Estimates, from a fitted model

Columns: ML-estimated Debye temperature [K]; ML-estimated hardness [GPa]; ML-estimated thermal conductivity [W/(m K)]; ML-estimated bulk modulus [GPa]; ML-estimated Young's modulus [gigapascals]
AlMn3N = 486 9.0 9.8 131 215
BaH2SO5 (space group C2/c) = 301 1.65 1.43 41.9 43.7
strontium gold germanide SrAu4Ge12 = 192 3.99 10.5 86 48.0
Er5Nb16Pt3As12 = 330 6.2 5.01 158 187
erbium tungsten carbide ErWC2 (space group Pnma, #62) = 443 16.0 14.8 224 314
LaSr0.13Ba0.87MnO4 = 384 6.8 4.39 117 151
YbTlNi4 intermetallic = 258 4.31 16.5 138 130
CeGa2Ir3 = 310 9.3 14.0 186 223